Estimates, from a fitted model

Table. ML-estimated band gap [eV].
K5 O6 Re1: 2.5
K1.98Ag0.02SO4: 6.3
Bi1 Mn1 S1 Te1: 0.54
Cs5 F10 Nd1 Rb2: 8.7
Ni0.75Co0.25I2O6: 3.3
Al1 C6 Cr2 O12 Te1: 3.1
Al0.78Mn0.22N: 3.2
Bi2 Cl12 Cs4 Cu1: 2.1
In1 Mn2 Nb1 O6: 2.4
Ti0.98Ta0.02O2: 3.2
Mn1 O25 P2 S3 Y6: 3.6
monoclinic Cu1 La2 O6 Sn1 (P21/c, no. 14): 1.9
Rb2Tl4HgPdBr12: 1.6
P4 Pr3 Si4: 0.65
ordered Sn0.5Ge0.5AgTe2: 0.34
BaZn0.3Hg0.7S2: 2.3